crystal, space group, functional, magnetization M [μB per atom]
Ag3Au7MgNb6, "Fmmm, #69", ML-DFT-r2SCAN, 0.000
YNiIn, P-62m, ML-DFT-r2SCAN, 0.001
MnRu2Se5, "Pmn21, #31", ML-r2SCAN+rVV10, 0.001
Ca6Nb12Sn3Tl9Y2, "P3, #143", ML-DFT-r2SCAN, 0.000
Be2STe, "Pnma, #62", ML-DFT-r2SCAN, 0.000
Cl2In2O5Sr3, "P42/mnm, #136", ML-r2SCAN+rVV10, 0.000
BaCdSe4Si, "Ama2, #40", ML-r2SCAN+rVV10, 0.000
CGeP2Ta4, "P-1, #2", ML-DFT-r2SCAN, 0.000